Machine-learning estimates, not calculations

* monoclinic ZrO2, nearest-neighbour configuration of the S_O substitutional defect and Ti on the Zr sublattice: ML-HSE06 defect-pair binding energy for S_O(0) + Ti_Zr(-2) → S_O–Ti_Zr(-2) 0.62 eV